Estimates from a network trained on simulations for possibly hypothetical materials (not simulated directly).

amorphous (GeO₂)₀.₇₇(SiO₂)₀.₂₃
functional: ML-r²SCAN with HSE06's shift
remark: a learned potential made the glass; this method failed a lab check
predicted band gap energy by the Tauc method: 5.20 eV

Nd₂Bi₄BrClO₈ (space group Pmc2₁)
functional: ML-DFT (r2SCAN)
formation energy: -2.08 eV atom⁻¹

Pnma SrGd2O4(001) on C2/m MgV2O6(001)
functional: ML-r²SCAN+rVV10
remark: this method failed a lab check
W_sep: 1.23 J/m2

Ca₆ScIn₁₀Ir₆ (space group Pm3̄m)
functional: ML-DFT (r2SCAN)
bulk resistivity at room temperature: 39.3 μΩ cm

cubic InP(111)A with a cubic K₂PtCl₆(111) overlayer, fit 2
functional: ML-r²SCAN+rVV10
remark: this method failed a lab check
W_sep: 0.50 J/m2

Zn(OH)2 (space group Cm)
functional: ML-DFT (r2SCAN)
ε_inf: 2.66

La₄IrS₃ (space group I4/mmm)
functional: ML-r²SCAN+rVV10
formation energy: -2.01 eV atom⁻¹

PbTiO₃(010) surface (space group P2/c), from the bulk band edges
functional: ML-DFT (r2SCAN)
ionization energy: 5.57 eV

cubic CdS(110) covered by monoclinic TaSb₂(001)
functional: ML-r²SCAN+rVV10 with HSE06 band edges
remark: this method failed a lab check
n-type SBH: 0.15 eV

LiMgSb (space group F4̄3m)
functional: ML-r²SCAN+rVV10
shear modulus of elasticity: 30.4 GPa

Al (space group P6₃/mmc), Au at infinite dilution
functional: ML-DFT (r2SCAN)
solution energy relative to the elemental solute: -0.35 eV

amorphous (Al₂O₃)₀.₃₂₅(SiO₂)₀.₅₀₃(BaO)₀.₁₇₂
functional: an ML model of a learned potential
specific mass: 2.95 g cm⁻³